Compound	Functional	Predicted energy gap of In₀.₇₅Al₀.₂₅As₀.₆₈₇₅Sb₀.₃₁₂₅ [eV]
Al₀.₀₆₂₅Ga₀.₉₃₇₅As₀.₃₇₅P₀.₆₂₅/In₀.₇₅Al₀.₂₅As₀.₆₈₇₅Sb₀.₃₁₂₅ heterojunction (substrate: GaAs(001))	ML-HSE06 + SOC	0.545